Surrogate-model predictions

{"compound": "cubic InP", "space_group": "F-43m", "system": "complex of an extra, interstitial F atom and a Li interstitial", "method": "ML-predicted HSE06", "binding energy evaluated at the conduction band's bottom [eV]": 0.57}
{"compound": "fluorite CeO2", "system": "O on Ce's site next to Sc on Ce's site", "method": "surrogate HSE06", "binding energy with pair and constituents neutral [eV]": 1.21}
{"compound": "hexagonal BN", "system": "Ti_B-V_B pair", "method": "estimated HSE06", "remark": "shallow levels aren't counted", "0/-1 thermodynamic level (from VBM) [eV]": 2.73}
{"compound": "beta-Ga2O3", "system": "As substituting for O as a nearest neighbour of interstitial Mn", "method": "estimated HSE06", "binding energy with the Fermi level at the conduction band's bottom [eV]": 0.37}
{"compound": "alpha-BeO", "system": "complex of substitutional B on the Be site and S substituting for O at nearest-neighbour separation", "method": "ML-predicted HSE06", "binding energy (positive if they attract) (between neutral defects) [eV]": 1.41}
{"compound": "4H-SiC", "space_group": "P63mc", "system": "interstitial F next to interstitial vanadium (V, which isn't a vacancy)", "method": "ML-estimated HSE06", "complex binding energy (F_{i}′ + vanadium_{i}• -> (F_{i}–vanadium_{i})×, energy cost of separating the pair) [eV]": 1.2}
{"compound": "silicon", "system": "interstitial oxygen beside silver substituting for silicon", "method": "ML-HSE06", "remark": "shallow levels aren't counted", "+1/0 ionization level above the VBM [eV]": 0.3}
{"compound": "wurtzite ZnO", "space_group": "P63mc", "system": "Ag occupying one Zn site as a nearest neighbour of Y at a site normally held by Zn", "method": "ML-estimated HSE06", "binding energy (positive if they attract) (Ag_Zn(0) + Y_Zn(+1) → Ag_Zn–Y_Zn(+1)) [eV]": 0.15}
{"compound": "ZnS", "space_group": "F-43m", "system": "zirconium migration by the interstitial mechanism, zinc-blende, charge 0", "method": "ML-r2SCAN", "diffusion barrier [eV]": 1.29}
{"compound": "zinc-blende AlAs", "system": "0 state of mobile interstitial Ge", "method": "ML-predicted HSE06", "diffusion barrier [eV]": 0.9}
{"compound": "rhombohedral LaAlO3", "space_group": "R-3c", "system": "Mg on La's site next to Y on La's site", "method": "ML-estimated HSE06", "binding energy (positive if they attract) (Mg_La(+1) + Y_La(0) → Mg_La–Y_La(+1)) [eV]": 0.2}
{"compound": "2H-WS2", "system": "complex of Mo substituting for W and a Nb_W substitution", "method": "estimated HSE06", "neutral-state association energy [eV]": -0.17}
{"compound": "germanium", "system": "O on Ge's site next to interstitial Li", "method": "ML-HSE06", "remark": "shallow levels aren't counted", "transition level above valence band (+1/0) [eV]": 0.41}
{"compound": "HfSiO4", "space_group": "I41/amd", "system": "C on O's site next to Ti on Hf's site", "method": "surrogate HSE06", "binding energy with the Fermi level at the conduction band's bottom [eV]": -1.48}
{"compound": "alpha-Al2O3", "system": "1NN complex of C on the Al sublattice with one Be atom in place of a host Al atom", "method": "ML-HSE06", "binding energy (positive if they attract) (Be_Al(0) + C_Al(+1) → Be_Al–C_Al(+1)) [eV]": 1.12}
{"compound": "monoclinic HfO2", "system": "interstitial Be with N at a site normally held by O as its nearest neighbour", "method": "ML-estimated HSE06", "remark": "shallow levels aren't counted", "energy of the +4/+1 transition above the valence band top [eV]": 1.02}